hexagonal Mg(0001)/cubic GaAs(111)B junction | ML-r²SCAN+rVV10 | shortest interatomic distance across the interface 2.60 Å
rhombohedral NdAlO₃(011̄2)/fcc Cu(110) junction, coincidence cell 4 | ML-r²SCAN+rVV10 | shortest interatomic distance across the interface 1.90 Å
Fm-3m Ar(100) on F-43m ZnSe(100) | ML-r²SCAN+rVV10 | shortest interatomic distance across the interface 3.51 Å
4H-CdBr₂(0001) [4H polytype]/rhombohedral RbTmO₂(0001) junction | ML-r²SCAN+rVV10 | shortest interatomic distance across the interface 3.62 Å
cubic Fe₄N(100)/antiperovskite Sr₃BiN(110) junction | ML-r²SCAN+rVV10 | shortest interatomic distance across the interface 2.04 Å
P4/nmm LaOCl(001) on R-3m Cs2O(10-14) | ML-r²SCAN+rVV10 | shortest interatomic distance across the interface 3.31 Å
Fm-3m KF(100) on I4/mmm Ba4As2O(001) | ML-r²SCAN+rVV10 | shortest interatomic distance across the interface 2.71 Å
Fm-3m Pt(100) on I4/mmm Ba4As2O(001) | ML-r²SCAN+rVV10 | shortest interatomic distance across the interface 2.50 Å
rock-salt PaAs(100)/fluorite CaF₂(111) junction | ML-r²SCAN+rVV10 | shortest interatomic distance across the interface 2.39 Å
tetragonal AgAlS₂(101)/cubic TiCoSb(110) junction, coincidence cell 2 | ML-r²SCAN+rVV10 | shortest interatomic distance across the interface 2.26 Å
Pm-3m AuZn(100) on R-3 CaSnF6(01-12) | ML-r²SCAN+rVV10 | shortest interatomic distance across the interface 2.06 Å
fcc Pd(111)/tetragonal LaOF(001) junction, coincidence cell 2 | ML-r²SCAN+rVV10 | shortest interatomic distance across the interface 2.20 Å
P213 PtAl(100) on Pnma SrNbO3(010) | ML-r²SCAN+rVV10 | shortest interatomic distance across the interface 1.95 Å
cubic InAs(111)A/orthorhombic PbZrO₃(001) junction, coincidence cell 2 | ML-r²SCAN+rVV10 | shortest interatomic distance across the interface 2.23 Å
hexagonal InN(112̄0)/tetragonal CuInS₂(110) junction | ML-r²SCAN+rVV10 | shortest interatomic distance across the interface 2.02 Å
Cmcm SnSe(010) on R3m BaTiO3(11-20) | ML-r²SCAN+rVV10 | shortest interatomic distance across the interface 2.32 Å
C2/m HgCdO2(100) on Immm V3B4(001) | ML-r²SCAN+rVV10 | shortest interatomic distance across the interface 1.84 Å
TiSi2-type RuAl₂(001)/antifluorite K₂Te(110) junction | ML-r²SCAN+rVV10 | shortest interatomic distance across the interface 2.80 Å
F-43m CdTe(110) on F-43m CdTe(100) | ML-r²SCAN+rVV10 | shortest interatomic distance across the interface 2.82 Å
4H-CdBr₂(0001) [4H polytype]/orthorhombic antiperovskite Ba₃GeO(010) junction | ML-r²SCAN+rVV10 | shortest interatomic distance across the interface 3.23 Å
Fm-3m Au(110) on R-3m YOF(0001) | ML-r²SCAN+rVV10 | shortest interatomic distance across the interface 2.62 Å
rhombohedral ScCl₃(0001)/orthorhombic ScAlN₂(100) [wurtzite (11-20)] junction, coincidence cell 2 | ML-r²SCAN+rVV10 | shortest interatomic distance across the interface 2.79 Å
fcc Ag(100)/rhombohedral Y₆WO₁₂(101̄1) junction | ML-r²SCAN+rVV10 | shortest interatomic distance across the interface 2.26 Å
cubic Pd₃Sn(111)/β-Ta₂N(112̄1̄) junction | ML-r²SCAN+rVV10 | shortest interatomic distance across the interface 2.41 Å
cubic SrZrO₃(100)/monoclinic Ag₂SiS₃(001) junction | ML-r²SCAN+rVV10 | shortest interatomic distance across the interface 2.19 Å
tetragonal BaSrTi₂O₆(100) [perovskite (110)]/tetragonal CdZnTe₂(112) [zincblende (110)] junction | ML-r²SCAN+rVV10 | shortest interatomic distance across the interface 2.02 Å
SiO₂(100) [P4₁2₁2]/cubic La(111) junction | ML-r²SCAN+rVV10 | shortest interatomic distance across the interface 2.32 Å
trigonal Cs₂PtC₂(101̄0)/cubic TiN(100) junction | ML-r²SCAN+rVV10 | shortest interatomic distance across the interface 3.34 Å
P6222 NbGe2(10-11) on Pm-3m Ni3Si(111) | ML-r²SCAN+rVV10 | shortest interatomic distance across the interface 2.29 Å
rock-salt KI(110)/rhombohedral AgInO₂(011̄2) junction | ML-r²SCAN+rVV10 | shortest interatomic distance across the interface 2.71 Å
tetragonal ZrH₂(101)/orthorhombic KAuO₂(010) junction | ML-r²SCAN+rVV10 | shortest interatomic distance across the interface 2.65 Å
F-43m ZnS(110) on I-42d MgGeAs2(110) | ML-r²SCAN+rVV10 | shortest interatomic distance across the interface 2.35 Å